A fitted model's guesses (not simulated directly):

Calculations on trigonal LaCu3Te3 (P-31m) with ML-r2SCAN yield a K_0 of 52 GPa.
With ML-r2SCAN, we obtain for the hexagonal Be6AgB3(10-10) surface (P6_3mc) a surface energy σ of 1.5 J/m².
With ML-r²SCAN+rVV10, we obtain for I4/mmm In(110) on P63mc CdS(10-10) (remark: this method failed a lab check) a W_sep of 0.6 J/m².
Calculations on rhombohedral Ga2Ti5N3 (R-3m) with ML-r2SCAN yield a room-temperature resistivity of 56 μΩ·cm.
With ML-r²SCAN+rVV10, we obtain for Pm-3m Ti3AlC(100) on P63/mmc MoSe2(0001) (remark: this method failed a lab check) a W_sep of 1.1 J/m².
Calculations on amorphous Si72Zn22Mg6 oxide with ML-r2SCAN (remark: a learned potential made the glass) yield a static dielectric constant ε_0 of 5.4.
Calculations on Ru(0001)/LiYF4(112) with ML-r²SCAN+rVV10 (remark: this method failed a lab check) yield a W_sep of 0.6 J/m².
Calculations on monoclinic magnesium chromate (MgCrO4) (C2/m) with ML-HSE06 yield an estimated band gap of 3.9 eV.
Calculations on the AlAsP (P content 81.25%)/GaAsSb (Sb content 68.75%) interface on a (110) GaAs substrate with ML-HSE06 + spin-orbit coupling (remark: this method failed a lab check) yield a barrier height for electrons going from the first layer to the second layer of 0.2 eV.
Calculations on H and N on each other's sites in C16H10N4 (C2) (charge: 0) with ML-r²SCAN+rVV10 yield an energy required to interchange two atoms on nearby lattice sites of 0.6 eV.
Calculations on Ba12BiSb6P2 (C2/m) with ML-r²SCAN+rVV10 yield a K_0 of 28 GPa.
Calculations on F at the Te position in orthorhombic Cs2Te3 (Cmc2_1) (in the growth limit that most favours this defect) with ML-r²SCAN+rVV10 with HSE06 band edges (remark: further charges may be stable) yield a defect formation energy E^f for a mid-gap Fermi level of 1.0 eV.